Surrogate-model predictions

Within ML-predicted HSE06, the K_Al substitutional defect and the Zn-on-Al substitution on neighbouring sites in α-Al2O3 is found to have a complex binding energy for total charge -3 of -0.82 eV.
Substitutional Se on the N sublattice beside a P atom occupying a N site in hexagonal GaN was studied in ML-predicted HSE06, where its binding energy (positive if they attract) (P_N(+1) + Se_N(+1) → P_N–Se_N(+2)) equals -0.15 eV.
A complex of a single Ca atom replacing Hf and a single Se atom replacing O at nearest-neighbour separation in monoclinic HfO2 (P21/c) was studied in ML-estimated HSE06, where its complex binding energy with E_F at the host's own trapped hole's level equals 1.56 eV.
Within ML-estimated HSE06, the 1NN complex of B substituting for Si with an interstitial Cr atom in alpha-quartz SiO2 (P3221) is found to have a binding energy of the pair in charge state +1 of 3.77 eV.